Estimated by a model fitted to DFT

Calculations on Pm-3m YMg(100) on Fm-3m VN(100) with surrogate r2SCAN+rVV10 yield an ideal work of separation of 2.23 J m⁻².
Calculations on C2/m Nb6C5(021) on Pm-3m ScPt(110) with surrogate r2SCAN+rVV10 yield an ideal work of separation of 3.1 J m⁻².
Calculations on rhombohedral La₄Ti₃O₁₂(0001)/orthorhombic PtF₄(010) with surrogate r2SCAN+rVV10 yield an ideal work of separation of 1.39 J m⁻².
With surrogate r2SCAN+rVV10, we obtain for α-Ti₃SiC₂(0001)/hexagonal La₁₀Si₈O₃(101̄0) an ideal work of separation of 2.72 J m⁻².
With surrogate r2SCAN+rVV10, we obtain for hexagonal Nb₃Te₄(101̄0)/cubic V₃Sn(100) an ideal work of separation of 2.1 J m⁻².
With surrogate r2SCAN+rVV10, we obtain for cubic SiC₂N₄(100)/cubic TbNiSb(110) an ideal work of separation of 1.28 J m⁻².
Calculations on Fd-3m LaRu2(111) on Fm-3m HfB12(111) with surrogate r2SCAN+rVV10 yield an ideal work of separation of 4.97 J m⁻².
Calculations on trigonal La₂O₂S(011̄1)/rhombohedral NaTmS₂(101̄4) with surrogate r2SCAN+rVV10 yield an ideal work of separation of 1.06 J m⁻².
With surrogate r2SCAN+rVV10, we obtain for Fm-3m Ag(111) on I41md TaP(101) an ideal work of separation of 2.08 J m⁻².
With surrogate r2SCAN+rVV10, we obtain for hexagonal SrAg₅(0001)/Fe2P-type Pd₂Si(0001) an ideal work of separation of 2.38 J m⁻².
Calculations on cubic MgAg(110)/tetragonal TiAl₃(112) with surrogate r2SCAN+rVV10 yield an ideal work of separation of 2.08 J m⁻².
With surrogate r2SCAN+rVV10, we obtain for B2 HoHg(100)/MAX-phase V₂GaC(0001) an ideal work of separation of 3.39 J m⁻².
Calculations on D0a Cu₃Al(001)/L12-ordered CuAu₃(111) with surrogate r2SCAN+rVV10 yield an ideal work of separation of 2.78 J m⁻².
Calculations on an Al(111)/Nb₂C(011̄1) (anti-CdI2 structure) stack with surrogate r2SCAN+rVV10 (remark: this method has passed no lab check, and failed one on pairs that react) yield an ideal work of separation of 3.07 J m⁻².
With surrogate r2SCAN+rVV10, we obtain for P-6m2 MoC(10-10) on P42/mnm CoF2(101) (remark: this method failed a lab check: work of separation) an ideal work of separation of 1.03 J m⁻².
With surrogate r2SCAN+rVV10, we obtain for orthorhombic NiGe(101)/M-NdNbO₄(221̄) (remark: this method failed a lab check: work of separation) an ideal work of separation of 1.23 J m⁻².
Calculations on body-centered cubic Li(110)/rhombohedral CuInO₂(112̄0) with surrogate r2SCAN+rVV10 (remark: this method failed a lab check: work of separation) yield an ideal work of separation of 2.35 J m⁻².
Calculations on cubic HfN(100)/orthorhombic PtO₂(010) with surrogate r2SCAN+rVV10 (remark: this method failed a lab check: work of separation) yield an ideal work of separation of 4.58 J m⁻².
With surrogate r2SCAN+rVV10, we obtain for orthorhombic FeAl₃Si₂(100)/hexagonal BaAgSb(101̄2) (remark: this method failed a lab check: work of separation) an ideal work of separation of 1.39 J m⁻².
Calculations on cubic Ta₃Al₂C(110)/cubic OsSi(110) with surrogate r2SCAN+rVV10 (remark: this method failed a lab check: work of separation) yield an ideal work of separation of 4.72 J m⁻².
Calculations on P42/mnm MgSb2O6(100) on Pbcn AlTaO4(010) with surrogate r2SCAN+rVV10 yield an ideal work of separation of 1.23 J m⁻².
Calculations on MgCu2-type HfMo₂(100)/Fe2P-type Pd₂Si(101̄0) with surrogate r2SCAN+rVV10 yield an ideal work of separation of 4.31 J m⁻².
Calculations on orthorhombic inverse perovskite Sr₃SiO(010)/cubic KBr(100) with surrogate r2SCAN+rVV10 yield an ideal work of separation of 0.36 J m⁻².
Calculations on rhombohedral InGaZnO₄(112̄0)/tetragonal PbTiO₃(100) with surrogate r2SCAN+rVV10 yield an ideal work of separation of 1.94 J m⁻².